Estimates for ideal, clean interfaces

Calculations on pyrochlore Bi₂Ru₂O₇ (110) on a tetragonal Nb₅Te₄ (100) substrate with ML-estimated r²SCAN+rVV10 yield a separation work of 1.4 J m⁻².
Calculations on orthorhombic IrSi (010) on a hexagonal Dy (101̄1) substrate with ML-estimated r²SCAN+rVV10 yield a separation work of 3.9 J m⁻².
Calculations on body-centered tetragonal In (110) on a L12 ScRh₃ (111) substrate with ML-estimated r²SCAN+rVV10 yield a separation work of 2.9 J m⁻².
With ML-estimated r²SCAN+rVV10, we obtain for CrB-type TaB (010) on a tetragonal CuAlSe₂ (101) substrate (remark: this method failed a lab check: work of separation) a separation work of 2.6 J m⁻².
Calculations on Fd-3m ZrMo2(100) on Im-3m Nb(100) with ML-estimated r²SCAN+rVV10 yield a separation work of 5 J m⁻².
Calculations on C2/m Sr2Ru3O10(100) on P213 RhSi(111) with ML-estimated r²SCAN+rVV10 yield a separation work of 2.8 J m⁻².
With ML-estimated r²SCAN+rVV10, we obtain for Fm-3m VN(100) on P-6m2 NbN(10-10) a separation work of 3.2 J m⁻².
Calculations on orthorhombic HfSi (210) on an orthorhombic Sr₂Sn (100) substrate with ML-estimated r²SCAN+rVV10 (remark: this method failed a lab check: work of separation) yield a separation work of 1.2 J m⁻².
With ML-estimated r²SCAN+rVV10, we obtain for L10 NbIr (101) on a rhombohedral CaCN₂ (011̄2) substrate (remark: this method failed a lab check: work of separation) a separation work of 1.1 J m⁻².
With ML-estimated r²SCAN+rVV10, we obtain for fcc Co (111) on a rhombohedral NaBiO₃ (0001) substrate (remark: this method failed a lab check: work of separation) a separation work of 3.7 J m⁻².
With ML-estimated r²SCAN+rVV10, we obtain for tetragonal CdZnTe₂ (001) [zincblende (100)] on a tetragonal CaO₂ (001) substrate a separation work of 0.4 J m⁻².
With ML-estimated r²SCAN+rVV10, we obtain for R-3m Ca2AsI(10-14) on Fm-3m NaI(100) a separation work of 0.6 J m⁻².
Calculations on P4/mmm MnPt(101) on I4/mmm TiGa3(101) with ML-estimated r²SCAN+rVV10 yield a separation work of 3.3 J m⁻².
With ML-estimated r²SCAN+rVV10, we obtain for cubic Ti₂C (110) on a rhombohedral Ca₂AsI (101̄4) substrate (remark: this method failed a lab check: work of separation) a separation work of 1.4 J m⁻².
With ML-estimated r²SCAN+rVV10, we obtain for C2/c Ta6S(001) on P6/mmm BaAg5(11-21) a separation work of 2.6 J m⁻².
Calculations on orthorhombic GeF₂ (100) on a tetragonal NdOBr (001) substrate with ML-estimated r²SCAN+rVV10 yield a separation work of 0.2 J m⁻².